amorphous In0.5Ge0.21Zn0.19Sn0.1O1.56 was studied in ML-r2SCAN+rVV10 (remark: a learned potential made the glass), where its energy of formation from the elements equals -1.74 eV atom⁻¹.
Within ML-r2SCAN+rVV10 with HSE06 band edges, a vacant Sb site in YTaCo2Sb2 (Pmn21, orthorhombic) (remark: further charges may be stable) is found to have a (+1/0) defect level above the top of the valence band of 0.66 eV.
Within ML-DFT-r2SCAN, Ca2La2Zn6NiRu (R-3m) is found to have a plasma frequency of 3.06 eV.
Within ML-DFT-HSE06, BaPdS (P-62m) is found to have a predicted band gap of 0.60 eV.
Within ML-DFT-HSE06, Cs2Cu3MnF12 (P42/mmc, tetragonal) is found to have a predicted band gap of 1.83 eV.
Within ML-DFT-r2SCAN, Cd7Co16Pt (Pnnm, orthorhombic) is found to have a ρ(300 K) of 14.5 uOhm cm.
ZrAl23Cu4Ru18W3 (Pmma) was studied in ML-DFT-r2SCAN, where its formation enthalpy equals -0.64 eV atom⁻¹.
Within ML-r2SCAN with hybrid band edges, the Zn0.9Si0.1O1.1/MoS2 monolayer interface (remark: a learned potential made the glass; this method failed a lab check) is found to have an electron injection barrier of 0.81 eV.